Surrogate-model predictions

zinc-blende gallium phosphide (F-43m), migration of the Pd interstitial, q = +2 by estimated r2SCAN -> migration barrier 0.78 eV
InGaZnO4 (P2/m), Be on Ga's site next to a vacancy of Zn, an ordered alloy by estimated HSE06 -> binding energy of the complex ((Be_Ga–Va_Zn)′′ formed from Be_Ga′ + Va_Zn′, > 0 is attractive) 0.06 eV
monoclinic hafnium oxide, P_Hf-P_Hf pair by surrogate HSE06 -> binding energy of the complex (neutral defects, > 0 is attractive) 1.68 eV
zinc-blende cadmium telluride (F-43m), migration of the P interstitial, q = +3 by surrogate HSE06 -> migration barrier 1.04 eV
diamond cubic silicon, Ag_Si-Feᵢ pair by ML-estimated HSE06 -> binding energy of the complex ((Ag_Si–Feᵢ)• formed from Ag_Si× + Feᵢ•, > 0 is attractive) 0.87 eV
4H-silicon carbide, Cl_Si-Ga_C pair by ML-predicted HSE06 (remark: shallow levels aren't counted) -> (0/-) acceptor level above the valence band 2.62 eV
α-alumina (R-3c), In_Al-Ti_Al pair by surrogate HSE06 -> binding energy of the complex ((In_Al–Ti_Al)• formed from In_Al× + Ti_Al•, > 0 is attractive) 0.07 eV
beta-silicon nitride (P6₃/m), C_Si-S_N pair by ML-predicted HSE06 (remark: shallow levels aren't counted) -> (-/3-) transition level above the valence band 4.89 eV